Surrogate-model predictions

Crystal; Space group; System; Theory; Result
monoclinic HfO2; P21/c; vacancy of O next to interstitial vanadium (V, which isn't a vacancy); ML-DFT-HSE06; binding energy E_b for v_O^{2+} + vanadium_i^{+} ⇌ (v_O-vanadium_i)^{3+} (> 0 is attractive) 0.3 eV
SiC; F-43m; Ba migration by the interstitial mechanism, 3C, charge +2; surrogate DFT-r2SCAN; migration barrier 2.25 eV